Estimates, from a fitted model

Columns: ML-estimated lattice contribution to the thermal conductivity [W/(m K)]; ML-estimated incompressibility [GPa]; ML-estimated Youngs modulus [GPa]; ML-estimated Debye temperature [K]
SrZn3Cd2As4 | 1.31 57 76 255
SmIn2Pd2 | 2.10 90 74 192
Hf5In4Ir2 | 4.00 140 170 245
Cd3Mn | 2.04 61 79 224
Ta0.243Pd0.567CoSb | 3.05 140 146 285
CsLi2Sb | 1.09 17 27.6 192
NbRhIn | 4.85 170 165 279
BaTe2Ag2 | 0.498 39 36.7 148
SrMg2Bi2 | 4.03 36 59 225
As2Cr0.72Fe0.28 | 5.4 120 200 417
Sr0.92Ni4Sb9.64Sn2.36 | 1.48 78 104 253
K3Ga3P0.02As3.98 | 2.12 36 46.7 243
CoAg2Te2 | 0.64 57 53 164
ZrSiO | 15.6 180 284 612
Tl2Re3S6 | 2.52 42 54 170
ZrBi2S4 | 0.98 45 52 196
CeZn2Ni | 3.78 78 78 226
AlRu2S | 8.1 200 245 398
Sr5Si2Sb6 | 1.06 38 53 215
FeCuP | 5.3 140 179 406
MnSiSb2 | 4.23 49 64 234
Nd2Sn3Zn3P8 | 4.90 70 93 327
RbGaSe2 | 1.25 24 29.5 174
Zr0.1Ti0.9S3 | 4.35 47 65 330